# ML estimates for materials that may not exist

We ran ML-HSE on the (001) surface of B7N5 [P212121] (from the bulk band edges) and found that its ionization energy is 5.9 eV.

When the Mg_Y defect in triclinic Y4Hf3O12 [P-1, No. 2] (under the most favorable growth conditions for the defect) is calculated with ML-r²SCAN with HSE06 band edges (remark: further charges may be stable), the defect formation energy with E_F halfway between the VBM and CBM is 0.2 eV.